Rough figures, taken from calculations and perturbed at random

formula & system & functional & transition level for -1/-2 relative to the VBM [eV] \\
\hline
monoclinic HfO2 & Y occupying one Hf site directly beside the Ta_Hf substitutional defect & approximate HSE06 & 5.55 \\